Machine-learning estimates, not calculations

According to ML-estimated HSE06, the Li-on-Ga substitution and one Ta atom in place of a host In atom side by side in crystalline InGaZnO4, with Ga and Zn ordered in rows (remark: shallow levels aren't counted) has a ε(+2/+1) above the valence band maximum of 0.17 eV.
At the estimated HSE06 level, the 1NN complex of a single O atom replacing C with one C atom in an interstitial position in diamond (remark: shallow levels aren't counted) shows a ε(0/-1) above the valence band maximum of 3.72 eV.
At the ML-estimated HSE06 level, the Ni_Mg-N_i pair in B1 MgO (remark: shallow levels aren't counted) shows a ε(0/-1) referenced to the valence band edge of 3.07 eV.
According to ML-HSE06, the 1NN complex of N at an interstitial site with Ag occupying one Be site in wurtzite BeO (remark: shallow levels aren't counted) has a E(+2/+1) − E_VBM of 1.11 eV.
At the ML-estimated HSE06 level, Al on Hf's site next to P on Hf's site in monoclinic HfO2 (remark: shallow levels aren't counted) shows an energy of the +1/0 transition above the valence band top of 0.77 eV.
At the estimated HSE06 level, a Na_In substitution paired with a F_i interstitial in zinc-blende InP (remark: shallow levels aren't counted) shows a transition level above valence band (+1/0) of 0.13 eV.
At the ML-predicted HSE06 level, a Mg_Al substitution next to an extra, interstitial O atom in wurtzite AlN (remark: shallow levels aren't counted) shows a (0/-1) level measured from the valence band maximum of 1.26 eV.
According to ML-predicted HSE06, Al in place of one Si atom paired with K at a Si site in beta-SiC (remark: shallow levels aren't counted) has a transition level above valence band (-2/-3) of 1.9 eV.